# Values estimated by a neural network for known or invented materials

| crystal | symmetry | case | theory | ionization potential (IP) [eV] |
|---|---|---|---|---|
| LiBaP | P63/mmc | (0001) surface, from the bulk band edges | ML-r2SCAN | 1.73 |
| Bi3LuO6 | Cmc21 | (010) surface plane, from the bulk band edges | ML-HSE06 | 6.25 |
| Al3ONSe2 | C2/m | (11-3) surface, from the bulk band edges | ML-HSE06 | 6.44 |
| magnesium selenate (MgSeO4) | Cmcm | (110) surface plane, from the bulk band edges | ML-HSE06 | 10.71 |